Surrogate-model predictions

| Formula | Functional | Remark | Work of separation [J/m²] |
|---|---|---|---|
| GeAsSe(001) covered by Cs$_{2}$SnCl$_{6}$(100) | estimated r²SCAN+rVV10 | - | 0.17 |
| OsAl$_{2}$(001) covered by V$_{3}$Sb(100) | estimated r²SCAN+rVV10 | this method failed a lab check: work of separation | 3.27 |
| CdSnP$_{2}$(100) covered by Sr$_{2}$Nb$_{2}$O$_{7}$(010) | estimated r²SCAN+rVV10 | - | 0.25 |
| Fm-3m Na2Se(111) on P63mc CuI(10-10) | estimated r²SCAN+rVV10 | - | 0.37 |